ML-DFT-HSE06 predicts that BaSr3Cu2O6 (P-1) has an estimated band gap of 3.20 eV.

ML-r²SCAN+rVV10 gives Hf0.61Zr0.2Si0.19OxNy glass (N/(N+O) = 0.72) (remark: a learned potential made the glass) a formation energy of -2.13 eV/atom.

ML-r²SCAN+rVV10 predicts that the (01-11) face of GaScS3 (#158) (from the bulk band edges) has an ionization potential of 6.28 eV.

ML-r²SCAN with HSE06's shift gives Zn0.51Zr0.37Ge0.12O1.49 glass (remark: a learned potential made the glass; this method failed a lab check) an estimated Tauc gap of 4.31 eV.